Crystal	Space group	Case	Method	Remark	Result
BiAg$_{2}$O$_{3}$	No. 50	-	ML-r²SCAN+U+rVV10	-	bulk elastic modulus 94 GPa
Ba$_{3}$In$_{2}$Sb$_{4}$	No. 15	missing Sb atom, under the most favorable growth conditions for the defect	ML-r²SCAN+rVV10 with HSE06 band edges	further charges may be stable	defect formation enthalpy with the Fermi energy at midgap 1.37 eV
Ge$_{34}$Te$_{37}$Se$_{29}$ glass (at.%)	-	-	ML-r²SCAN+D3	a learned potential made the glass	formation energy per atom (ΔE$_{f}$) -0.04 eV atom⁻¹
Li$_{3}$Sc$_{4}$Mn$_{3}$Mo$_{2}$O$_{24}$	No. 4	-	ML-r²SCAN	without LO-TO splitting	maximum zone-center phonon frequency (no LO-TO splitting) 1007 cm⁻¹
Lu$_{3}$Cu/zirconia interface	-	-	ML-r²SCAN	a learned potential made the glass	unrelaxed work of adhesion 4.74 J/m²
Zn$_{2}$Te$_{2}$PdPt	No. 145	-	ML-r²SCAN+rVV10	-	modulus of rigidity 29.8 GPa
TiHfPd$_{2}$	No. 225	-	ML-r²SCAN	-	ω$_{p}$ 4.70 eV
Sc$_{4}$Hf$_{3}$O$_{12}$	No. 2	Ce atom occupying a Sc lattice site, under the most favorable growth conditions for the defect	ML-r²SCAN with HSE06 band edges	further charges may be stable	defect formation enthalpy with the Fermi energy at midgap 0.04 eV
Y$_{3}$Si$_{5}$ contact to aluminum nitride (0001)	-	-	ML-r²SCAN with HSE06 band edges	this method failed a lab check	n-SBH 2.38 eV
In$_{0.25}$Ga$_{0.75}$As$_{0.25}$Sb$_{0.75}$/Zn$_{0.3125}$Mg$_{0.6875}$Se$_{0.1875}$Te$_{0.8125}$ heterostructure grown on AlAs$_{0.375}$Sb$_{0.625}$(001)	-	-	ML-HSE06 + SOC	this method failed a lab check	band offset VBM(In$_{0.25}$Ga$_{0.75}$As$_{0.25}$Sb$_{0.75}$) − VBM(Zn$_{0.3125}$Mg$_{0.6875}$Se$_{0.1875}$Te$_{0.8125}$) 1.18 eV
AgInGeTe$_{4}$	No. 82	Rh atom occupying an Ag lattice site, under the most favorable growth conditions for the defect	ML-r²SCAN+rVV10 with HSE06 band edges	further charges may be stable	defect formation enthalpy with the Fermi energy at midgap 1.78 eV
Rh3GaO6	Cmc21	-	ML-r²SCAN	-	m$_{h}$* 4.2 m_0